# ML estimates for materials that may not exist

We ran ML-r2SCAN+rVV10 on amorphous Ta40Ti28Y24Co8 oxide (remark: a learned potential made the glass) and found that its per-atom formation energy is -3.3 eV per atom.
We ran ML-DFT-r2SCAN on amorphous Co53Ni33B14 (remark: a learned potential made the glass; the modulus is about 15% above a fully relaxed glass's) and found that its tensile modulus is 149 GPa.